Estimates for ideal, clean interfaces

## orthorhombic HfTe<sub>5</sub> (010)/SnSe (100) (Pnma)
ML-r²SCAN+rVV10 results
remark: this method failed a lab check: work of separation
work of separation W<sub>sep</sub>: 0.27 J/m²